ML-r²SCAN+rVV10 predicts that Na4Al3InSn4P8 (space group P21/m) has a hole effective mass of 0.55 m0.
ML-r²SCAN gives amorphous Y64B28N8 oxide (remark: a learned potential made the glass) a static relative permittivity ε$_{r}$ of 14.7.
ML-r²SCAN predicts that amorphous Sb60Hf25Zn15 oxide (remark: a learned potential made the glass) has a static relative permittivity ε$_{r}$ of 15.3.
ML-HSE predicts that AlHg$_{2}$AgTe$_{4}$(211) surface (space group I$\bar{4}$2m, No. 121) (from the bulk band edges) has an IP of 5.54 eV.
ML-r²SCAN+rVV10 with HSE06 band edges predicts that Li(110)/KTaO$_{3}$(110) (cubic perovskite structure) has an electron barrier height of -0.58 eV.
ML-r²SCAN with HSE06 band edges gives the N-terminated diamond(001)/ScNiGa$_{2}$ interface (remark: this method failed a lab check) an electron barrier height of 3.43 eV.
ML-r²SCAN with HSE06 band edges gives the GaN(000$\bar{1}$)/TiRe interface (remark: this method failed a lab check) an electron barrier height of 0.89 eV.
ML-r²SCAN gives a dilute Ge solute in Ir (space group Fm$\bar{3}$m, No. 225) a solution energy relative to the elemental solute of 0.46 eV.